Compound & Space group & System & Functional & Result \\
\hline
Ba2ScGaO5 & Imma & temperature: 300 K & ML-DFT-r2SCAN & frequency below which heat is carried (90%) 308 cm-1 \\
C2H4KO5P & P2_1/c & - & ML-r2SCAN+rVV10 & universal anisotropy index 1.5 \\